formula & space group & method & remark & result \\
\hline
CeOGe(110) & Cm & an ML model of the study of adsorption in HSE06 (starting from r2SCAN's structures) & - & hybrid-DFT (HSE06) adsorption energy for *Cl -2.04 eV \\
Ba$_{0.5}$Sr$_{0.5}$HfO$_3$/KNbO$_3$ heterojunction (substrate: SrTiO$_3$(001)) & - & an ML model of a dielectric-dependent hybrid+SOC & this method failed a lab check & band offset CBM(KNbO$_3$) − CBM(Ba$_{0.5}$Sr$_{0.5}$HfO$_3$) -2.76 eV \\